compound; method; unrelaxed work of separation [J/m²]
Ta2Se contact to single-layer PdSe2; ML-r2SCAN+rVV10; 0.37
monolayer SnSe2 on CuZn(110); ML-r2SCAN+rVV10; 3.77
Pd(100) contact to single-layer SnSe; ML-r2SCAN+rVV10; 2.52
NbC(100) contact to single-layer Bi2Te3; ML-r2SCAN+rVV10; 0.61
Hf(0001) contact to single-layer phosphorene; ML-r2SCAN+rVV10; 5.05
Al(100) contact to single-layer α-In2Se3 (octahedral In down); ML-r2SCAN+rVV10; 4.03
monolayer GeS on Au(100); ML-r2SCAN+rVV10; 0.98
RuAl(110) contact to single-layer ZrS2; ML-r2SCAN+rVV10; 1.99
monolayer SnS on ZrTe2; ML-r2SCAN+rVV10; 0.31
monolayer GaTe on Ti2CCl2; ML-r2SCAN+rVV10; 0.21
ZrC(100) contact to single-layer WSi2N4; ML-r2SCAN+rVV10; 0.38
monolayer antimonene on Ag(110); ML-r2SCAN+rVV10; 0.91
As(01-12) contact to single-layer GeS; ML-r2SCAN+rVV10; 0.40
Ni(100) contact to single-layer SnSe; ML-r2SCAN+rVV10; 2.90
Mg(10-10) contact to single-layer SnSe2; ML-r2SCAN+rVV10; 5.85
Co(0001) contact to single-layer SnS2; ML-r2SCAN+rVV10; 3.56
Ti2CCl2 contact to single-layer GeSe; ML-r2SCAN+rVV10; 0.27
monolayer WSe2 on NiSi2(111); ML-r2SCAN+rVV10; 0.36
monolayer GeSe on Rh(111); ML-r2SCAN+rVV10; 2.42
Ti2CCl2 contact to single-layer WSSe (Se side down); ML-r2SCAN+rVV10; 0.29
Sn(101) contact to single-layer Bi2Te3; ML-r2SCAN+rVV10; 0.41
monolayer BiOCl on W(110); ML-r2SCAN+rVV10; 0.63
Ru(11-20) contact to single-layer ZrNCl; ML-r2SCAN+rVV10; 0.82
Au(111) contact to single-layer GaSe; ML-r2SCAN+rVV10; 0.50
monolayer MoSi2N4 on NbSe2; ML-r2SCAN+rVV10; 0.30
Ni(111) contact to single-layer WSSe (S side down); ML-r2SCAN+rVV10; 1.26
Ti(0001) contact to single-layer PtSe2; ML-r2SCAN+rVV10; 3.93
monolayer TiS3 on NiTe2; ML-r2SCAN+rVV10; 0.34
Ag(111) contact to single-layer WSi2N4; ML-r2SCAN+rVV10; 0.45
monolayer ZrNCl on In(001); ML-r2SCAN+rVV10; 0.29
monolayer Sb2Te3 on NbC(100); ML-r2SCAN+rVV10; 0.68
NiSi2(110) contact to single-layer TiS3; ML-r2SCAN+rVV10; 0.56